Compound	Method	Remark	Electron Schottky barrier [eV]
trigonal SiTe2(0001) deposited on cubic AlAs(100)	ML-r²SCAN+rVV10 with HSE06 band edges	this method failed a lab check	1.3
cubic NbN(100) deposited on hexagonal WSe2(0001)	ML-r²SCAN+rVV10 with HSE06 band edges	this method failed a lab check	0.3